Every entry in this file is a machine-learned estimate of what the listed functional would return, not a calculated or measured result. Some random noise has been added.

As for the Cl_i defect and N occupying one S site side by side in zinc-blende ZnS, the binding energy (drop in energy from two distant neutral defects to one neutral pair) with surrogate HSE06 comes out at about 2.4 eV.
The surrogate HSE06 neutral-pair binding energy (positive when the pair is more stable than its separate neutral parts) for As substituting for Ce next to a single Sb atom replacing O in CeO2 (Fm-3m) is 5.2 eV.
Estimated energy of segregation (dopant at the optimal interface site minus dopant in the semiconductor) for the Ge-on-Si substitution at the junction of amorphous Al0.6Ti0.4O1.7 and Si(001) (remark: an idealized interface; a learned potential made the glass) (surrogate r2SCAN): 0.0 eV.
The entry for the Cu(111)/ε-TaN-type TaN(11-20) boundary decorated with 2.6 atoms/nm² of B (remark: not checked against measurements) records the surrogate r2SCAN relaxed film-substrate work of separation as about 2.0 J/m2.
The surrogate HSE06 functional places the neutral binding energy (referenced to the two isolated neutral defects, positive if pairing is favoured) for a single S atom replacing Ge paired with Ru substituting for Ge at nearest-neighbour distance in Ge (Fd-3m) at about 1.87 eV.
Within the surrogate r2SCAN approximation, the segregation energy per dopant atom for Hf2Cu on Si(110) with substitutional Ga at the interface (remark: an idealized interface) takes the value -0.89 eV.
Question: For an interstitial Ta atom at the junction of amorphous Sc0.9Si0.1O1.55 and Ge(001) (remark: an idealized interface; a learned potential made the glass), what is the segregation energy (dopant energy at the best interface site minus that inside the semiconductor) in surrogate r2SCAN? Answer: -6.5 eV.
The surrogate HSE06 data give the pairing energy (isolated neutral defects minus neutral pair, positive if bound) for the nearest-neighbour pair of a single Ag interstitial and Bi on the Si sublattice in silicon as 0.1 eV.
For a system consisting of a complex of substitutional O on the S site and C at a site normally held by S at nearest-neighbour separation in ZnS, the surrogate HSE06 binding energy (neutral pair relative to its separate neutral parts, positive if bound) is 0.4 eV.
Method: surrogate HSE06; property: neutral-pair binding energy (positive when the pair is more stable than its separate neutral parts); structure: the 1NN complex of a single Ga atom replacing Ge with Co at a site normally held by Ge in Ge (Fd-3m); value: about -0.1 eV.
We report the surrogate HSE06 defect-defect binding energy for the Bi-on-C substitution immediately neighbouring O substituting for C in 4H-SiC (remark: all defects neutral) as 0.0 eV.
As for the Sn-on-Ge substitution and Cr substituting for Si in adjacent positions in the SiGe lattice (remark: all defects neutral), the pairwise binding energy with surrogate HSE06 comes out at 0.0 eV.
